These notes report only estimates from a machine-learned model of what the named methods would give, not calculations or measurements. Some random noise has been added.

Evaluating the pair binding energy (energy of the isolated neutral defects minus that of the neutral pair) for the first-neighbour pair formed by substitutional Br on the Ge site and a substitutional Pd atom in germanium with estimated HSE06 gives 2.0 eV.
The value we adopt for the estimated HSE06 binding energy (energy released when two neutral defects form a neutral pair) of an interstitial vanadium atom and a single Sb atom replacing O side by side in rutile TiO2 is -0.2 eV.
The pair binding strength (energy by which the neutral pair lies below its separate neutral constituents) for the first-neighbour pair formed by one Ti atom in an interstitial position and the H-on-O substitution in ZnO (P63mc), according to estimated HSE06, is about 0.8 eV.
If you need the pair binding strength (energy by which the neutral pair lies below its separate neutral constituents) for a single Zn atom replacing Si and Zr at a site normally held by Si side by side in SiGe, estimated HSE06 gives 0.6 eV.
If you need the interface segregation energy (referenced to the dopant inside the semiconductor, negative if the best interface site attracts it) for the Ag_i defect at the interface of amorphous Lu0.8Ti0.2O1.6 on Si(001) (remark: an idealized interface; a learned potential made the glass), estimated r2SCAN gives -1.0 eV.
What does estimated r2SCAN give for the separation energy per unit area (after relaxation, impurity kept on the side that minimizes the energy) of an overlayer of Cu(001) on 4H-type SiC(11-20) with 0.62 ML of B at the buried interface (remark: not checked against measurements)? about 2.4 J/m2.
Estimated r2SCAN interfacial segregation energy for an extra W atom between lattice sites located at the Si(001)/Zr6FeAl2 boundary (remark: an idealized interface): about -1.9 eV.
For Si (Fd-3m) containing an interstitial Zr atom and one W atom in an interstitial position as nearest neighbours, the pair binding strength (energy by which the neutral pair lies below its separate neutral constituents) at the estimated HSE06 level of theory is 1.35 eV.
For the interface between Cr(110) and X2 oxyorthosilicate-type Y2SiO5(001) containing a sheet density of 9.0e14 N atoms per cm² (remark: this method failed a lab check: a work of adhesion's change between two substrates), the estimated r2SCAN+rVV10 relaxed interfacial work of separation is 1.05 J/m2.
The value we adopt for the estimated r2SCAN interface segregation energy of the Zr_i defect at the La5Si3/Si(001) interface (remark: an idealized interface) is about -1.6 eV.
Note that the estimated r2SCAN segregation energy (energy change on moving the dopant from inside the semiconductor to its most stable interface site) for one Co atom in an interstitial position sitting between the NbGe2 (CrSi2 type) film and the SiGe(110) surface (remark: an idealized interface) is -2.19 eV.
We report the estimated r2SCAN interfacial work of separation for the Au(111)/rutile-type SnO2(110) stack with F at a coverage of 1/4 ML between the layers (remark: not checked against measurements) as about 1.3 J/m2.
